Rough figures, taken from calculations and perturbed at random.

Applied to substitutional sulfur on the oxygen site next to substitutional germanium on the gallium site in beta-gallium(III) oxide (No. 12), approximate hybrid DFT (HSE06) gives the binding energy (n-type limit, EF = Ec, > 0 is attractive) as -0.06 eV.
In this work, the band offset VBM(Mo0.25W0.75S2) − VBM(PtSeTe) for the 2D heterostructure PtSeTe/W0.75Mo0.25S2 (remark: this method failed a lab check: barrier for holes) at the approximate r2SCAN+rVV10 with HSE06 band edges level is -1.35 eV.
The approximate hybrid DFT (HSE06) binding energy (neutral defects, > 0 is attractive) for substitutional yttrium on the zirconium site next to substitutional nitrogen on the oxygen site in m-zirconium dioxide is about 2.2 eV.
For Te substituting for Ge at the interface between GaAs and the Ge(001) substrate (1.55×10¹⁴ per cm²), we find the approximate DFT (r2SCAN) segregation energy from bulk Ge to be -0.19 eV.
The segregation energy from bulk In0.5Al0.5As obtained with approximate DFT (r2SCAN) for Cd substituting for Al, Ga or In at the In0.5Al0.5As/In0.5Ga0.5As(001) interface (0.72×10¹⁴ per cm²) is about -0.16 eV.
In approximate DFT (r2SCAN), the free energy of grain boundary segregation associated with Li in Rh at 900 K is -0.4 eV.
For the band offset CBM(SiH) − CBM(WSe2) for the 2D heterostructure SiH/WSe2, the approximate r2SCAN+rVV10 with HSE06 band edges value is 0.57 eV.
For Mn migration by the vacancy mechanism in Nb (Im-3m, bcc, on Nb's site, paired with a vacancy of Nb), we find the approximate DFT (r2SCAN) E_bind of the vacancy-impurity complex (attractive if > 0) to be 0.2 eV.
Using approximate r2SCAN (Ansatz, on a learned potential's structure, coarse mesh), we find that the segregation energy normalized by the number of defects for the Σ = 11 (332) boundary in molybdenum with O and S co-segregated to the large-volume and small-volume substitutional sites respectively is about -1.56 eV.
We report the approximate r2SCAN+rVV10 with HSE06 band edges band offset CBM(WTeS) − CBM(WSe2) for the 2D heterostructure WTeS/WSe2 as about -0.70 eV.
In the case of C2/c LuNbO4(110) on Pnma SrCaSi(101), the band offset VBM(LuNbO4) − VBM(SrCaSi) from approximate r2SCAN+rVV10 with HSE06 band edges is about -4.0 eV.
